Surrogate-model predictions for real and hypothetical materials.

At the ML-DFT-r2SCAN level, GaCu2DySr2O7 (#46) shows an effective hole mass of 0.60 m₀. At the ML-r2SCAN+rVV10 level, a dilute La dopant in Sb (#166) shows an E_sol relative to the pure solute element of -1.26 eV. According to ML-RPBE, the (100) surface of Ru4Os3O14 (Cmmm) has a CO adsorption energy (RPBE) of -1.38 eV. According to ML-DFT-PBEsol, a Ga3Ti2Sc(151) slab (#65) has a surface energy γ of 1.64 J/m2. According to ML-DFT-r2SCAN, the (10-12) surface of KCsNdTaO5 (P63/m) has a surface energy γ of 0.66 J/m2. According to an ML model of a learned potential, amorphous Si63Ta37 oxide has a ρ of 3.95 g/cc. According to ML-r2SCAN+rVV10, Mg5Se3S2 (#194) has a formation enthalpy of -1.55 eV per atom. At the ML-DFT-r2SCAN level, a GaCa2(101) slab (#140) shows a WF of 2.73 eV.